A fitted model's guesses for real and hypothetical materials:

Calculations on RbZnAlF6 (Imma) with ML-r2SCAN+rVV10 yield an atomization energy per atom of 4.64 eV atom⁻¹.

With ML-r²SCAN, we obtain for IrPtIn2 (P4/mmm) an atomization energy per atom of 4.70 eV atom⁻¹.

Calculations on AlCo4Sr (P-6m2, hexagonal) with ML-r²SCAN yield an atomization energy per atom of 4.01 eV atom⁻¹.

Calculations on NiCu2CrCa2Te18 (I4/mmm, tetragonal) with ML-r²SCAN yield an atomization energy per atom of 2.85 eV atom⁻¹.

With ML-r²SCAN, we obtain for Sr5Al2Ge (I4/mcm) an atomization energy per atom of 2.80 eV atom⁻¹.

Calculations on SrGe3Zn2 (P6/mmm) with ML-r²SCAN yield an atomization energy per atom of 2.88 eV atom⁻¹.

With ML-r²SCAN, we obtain for Bi2PbBa4AsO12 (R-3, rhombohedral) an atomization energy per atom of 4.60 eV atom⁻¹.

Calculations on Sn2SiSe4 (P2_12_12_1, orthorhombic) with ML-r2SCAN+rVV10 yield an atomization energy per atom of 3.69 eV atom⁻¹.

Calculations on Be2Sr2Sb2O (P1, triclinic) with ML-r2SCAN+rVV10 yield an atomization energy per atom of 4.23 eV atom⁻¹.

Calculations on ZrPb2O4 (Pbam, orthorhombic) with ML-r2SCAN+rVV10 yield an atomization energy per atom of 5.62 eV atom⁻¹.

With ML-r²SCAN, we obtain for Mn2PdSr (Cmcm, orthorhombic) an atomization energy per atom of 3.34 eV atom⁻¹.

With ML-r2SCAN+rVV10, we obtain for InBiGe2S5 (Cmc2_1, orthorhombic) an atomization energy per atom of 3.58 eV atom⁻¹.

With ML-r2SCAN+rVV10, we obtain for C4H4CoN2O10Mn4 (P2_1/m, monoclinic) an atomization energy per atom of 5.14 eV atom⁻¹.

With ML-r²SCAN, we obtain for Pd5B (P21/c) an atomization energy per atom of 4.67 eV atom⁻¹.

With ML-r²SCAN, we obtain for Ru3Pt2ZnO12 (Cmmm, orthorhombic) an atomization energy per atom of 4.59 eV atom⁻¹.

With ML-r²SCAN, we obtain for Al72AuSr23 (P-6m2, hexagonal) an atomization energy per atom of 3.40 eV atom⁻¹.

With ML-r²SCAN, we obtain for Zn2Li4K2O5 (C2/m, monoclinic) an atomization energy per atom of 3.66 eV atom⁻¹.

Calculations on NaHf8SeS12 (Cm) with ML-r2SCAN+rVV10 yield an atomization energy per atom of 6.02 eV atom⁻¹.

With ML-r²SCAN, we obtain for dilithium selenide (C2/m, monoclinic) an atomization energy per atom of 3.25 eV atom⁻¹.

Calculations on Zn2NpYGe2 (P-3m1, trigonal) with ML-r²SCAN yield an atomization energy per atom of 3.82 eV atom⁻¹.

Calculations on ZnAuScCa (P4mm, tetragonal) with ML-r²SCAN yield an atomization energy per atom of 3.32 eV atom⁻¹.

Calculations on AlAuRh6 (I4_1/amd, tetragonal) with ML-r²SCAN yield an atomization energy per atom of 5.16 eV atom⁻¹.

Calculations on Au3RhW2 (Cm, monoclinic) with ML-r²SCAN yield an atomization energy per atom of 5.22 eV atom⁻¹.

With ML-r²SCAN, we obtain for Mg2Ir3Zn3 (Amm2) an atomization energy per atom of 3.93 eV atom⁻¹.